Neural-network predictions for known or invented materials.

According to ML-DFT-r2SCAN, FeTa₃Ca₄ (I4/mmm) has a shear modulus μ of 23 GPa.

According to ML-DFT-r2SCAN, a-Co₅₇Zr₂₀B₂₃ (remark: a learned potential made the glass) has a dens. of 7.7 g/cm^3.

According to ML-DFT-r2SCAN, Zr₂Cr₃Si₄ (P2₁/c) has a Drude plasma energy ħΩ_p of 1.7 eV.

According to ML-r2SCAN with HSE06 band edges, Br on O's site in RbOH·H2O (Cmc21) (in the growth that favours it most) (remark: further charges may be stable) has an energy of defect formation with the Fermi level at the gap centre of 1.4 eV.

At the ML model of a learned potential level, amorphous La43Al35Si22 oxide shows a dens. of 4.5 g/cm^3.

According to ML-DFT-r2SCAN, Ag2AlBSe4 (I-4) has a static dielectric constant of 9.

According to ML-DFT-r2SCAN, DyPd₄Si₃ (P4/mmm) has a shear modulus μ of 51 GPa.

At the ML-DFT-HSE06 level, a (1 0 1)-oriented Ca₃Sc₂Se₆ surface (I4/mmm) (from the bulk band edges) shows a VBM depth below vacuum of 5.1 eV.

At the ML-DFT-HSE06 level, LuMg2O2(BO3) (Pbam) shows a predicted bandgap energy of 6.1 eV.

According to ML-r2SCAN+rVV10 with HSE06 band edges, P6₃/m Ba₄Ta₂O₉(101̄0) on a F4̄3m VFeSb(110) substrate has a VBO (Ba₄Ta₂O₉ relative to VFeSb) of -2.3 eV.

At the ML-r2SCAN+U level, CaAgVF6 (P3m1) shows a hole mass of 18 m_0.

According to ML-r2SCANh, Nd2MoWN6 (Pna21) has a static dielectric constant of 30.

According to ML-DFT-r2SCAN, NaLiZnH₄ (Cmcm) has a heat of formation of -0.2 eV/atom.

According to ML-DFT-r2SCAN, an amorphous SiO₂/HfO₂ gate stack with BiO_x dipole layer (remark: a learned potential made the glass; this method failed a lab check; the HfO2 is largely crystalline) has a threshold voltage shift ΔV_th of -0.72 V.

According to ML-DFT-r2SCAN, a (1 0 0)-oriented ordered Ta₀.₅Nb₂.₅N₂ surface (C2/m) has a WF of 3.5 eV.

According to ML-DFT-r2SCAN, NaTlTiO4 (Imma) has a directionally averaged lattice thermal conductivity κ_l at 300 K for a monoisotopic composition (Peierls–Boltzmann equation, r2SCAN) of 3.0 W/(m·K).

According to ML-r2SCAN+rVV10 with HSE06 band edges, Zn vacancy in MgZnGe2As4 (I-4) (in the growth that favours it most) (remark: further charges may be stable) has an energy of defect formation with the Fermi level at the gap centre of 1.4 eV.

According to ML-DFT-r2SCAN, a dilute solid solution of germanium in zirconium (P6₃/mmc) has an enthalpy of solution from the pure element of -1.1 eV.

According to ML-DFT-r2SCAN, Vac(N)[0] in Bi₂PN (P2₁) (N-rich) has a formation energy E_f of 1.1 eV.

According to an ML model of a learned potential, amorphous Si59Y22Al19 oxynitride with 15% N has a dens. of 3.2 g/cm^3.

According to ML-HSE06+SOC, In0.3125Al0.4375Ga0.25P/Al0.4375Ga0.5625As on In0.1875Al0.0625Ga0.75As(001) (remark: this method failed a lab check) has a VBO (In₀.₃₁₂₅Al₀.₄₃₇₅Ga₀.₂₅P relative to Al₀.₄₃₇₅Ga₀.₅₆₂₅As) of -0.4 eV.

At the ML-DFT-r2SCAN level, Rb12GePd2Pb3S16 (R-3) shows a heat of formation of -1.0 eV/atom.

According to ML-r2SCAN+U and HSE06, NaRb₂MoF₆ (Fm3̄m) has a static dielectric constant of 6.4.

At the ML-r2SCAN+D3 level, amorphous As49Ge12Se39 (remark: a learned potential made the glass) shows an E_form of 0.0 eV/atom.